Properties predicted by machine learning for known or invented materials.

ML-r2SCAN+rVV10 predicts that Ag3SnBi2Te2S4 (space group P2/m) has an estimated band gap of 0.00 eV.
ML-r²SCAN predicts that C7H7CuINO (space group P2_12_12_1) has a m_h* of 4.7 m_e.